Estimates, from a fitted model

ML-estimated formation enthalpy [eV per atom]:
CoTe₀.₃₇₆F₁.₅₀₄ is -1.77
STa is -0.92
NaH2IO is -1.20
silver bismuth telluride AgBi₅Te₈ is -0.19
MnAs4O11 is -1.53
CaCo2 is -0.04
ytterbium germanide YbGe₂ is -0.61
Y₃Ni₄ intermetallic is -0.44
CaNi intermetallic is -0.10
Pr2Te2S is -1.93
Pd₁₁Cr intermetallic (space group Cmmm, No. 65) is -0.04
cobalt hydride CoH₅ is 0.15
aluminum silicide Al₂Si is 0.00
CdTeO₄ is -1.27
Li4Ta4 is 0.12
strontium niobium erbium oxide SrNb₂Er₂O₉ is -3.43
Cs2MnO3 is -1.83
NbAl₁.₁₄Cu₀.₈₆ intermetallic is -0.40
neodymium manganese bismuth oxide Nd₃Mn₂Bi₃O₁₃ is -2.38
B3.7998Si0.4222C is -0.14
Tl₂Tm₇ intermetallic is -0.34
AlFO (space group P21/c) is -3.74
La₅In₃ intermetallic is -0.52
Ca(KO)₂ is -2.08